Crystal; Space group; Method; Resistivity times mean free path [×10⁻¹⁶ Ω m²]
Sc4GeC2Sb; P-31m; ML-r2SCAN; 19
Pd₄GaZrHfP₄; P3̄m1; ML-r2SCAN; 23
In3Pd5; Cmcm; ML-r2SCAN; 16
Ir₃ScBi₂; Cmmm; ML-r2SCAN; 19
Ni2Zr9Se6; P-62m; ML-r2SCAN; 34
AlNi₄Ti₃; P4/mmm; ML-r2SCAN; 9
GaCoNi₂; C2/m; ML-r2SCAN; 10
RuSrFe₂O₆; Fm3̄m; ML-r2SCAN; 47
AuV₂C; R3̄m; ML-r2SCAN; 11
Sr₆Ge₅In; Cmmm; ML-r2SCAN; 33
ZnRh₂Si₄; R3̄m; ML-r2SCAN; 11
Cr₁₃Ba; R3̄m; ML-r2SCAN; 70
Ni₇Ti₃; Amm2; ML-r2SCAN; 22
La2Ga5In3; Ibam; ML-r2SCAN; 24
Sn₂Ag₁₂Zn₆Ca; P4₂/mnm; ML-r2SCAN; 16
Co₂Ce₂Ge₂C; C2/m; ML-r2SCAN; 30
GaAgMg₂Ba; I4mm; ML-r2SCAN; 16
Rh₃NdB₂; P6/mmm; ML-r2SCAN; 13
Ga₂Co₃Ti; P4/mmm; ML-r2SCAN; 18
Al₄GaAu₃Ca₂; P4̄m2; ML-r2SCAN; 13
Ga₃Tc₂Mg₃; P6̄2m; ML-r2SCAN; 17
Ti₁₀Ge₃As₃; P6̄2m; ML-r2SCAN; 22
La₃BrN; C2/m; ML-r2SCAN+rVV10; 42
RuFeNbSc; P4mm; ML-r2SCAN; 22
La₄ClAsSe₂; C2; ML-r2SCAN+rVV10; 20
NbV₁₄Ti; Cmmm; ML-r2SCAN; 7
WPt₈Pd₁₂Zn₁₁Ca₆; P3m1; ML-r2SCAN; 25
ZnLi₂Si; P6₃/mmc; ML-r2SCAN; 41
TaGaAg₂Mg₄; P2₁/m; ML-r2SCAN; 18
Eu8In3; P-1; ML-r2SCAN; 76
RhTi₆As₂; P6̄2m; ML-r2SCAN; 17
Y3Sc4Ga4; Immm; ML-r2SCAN; 39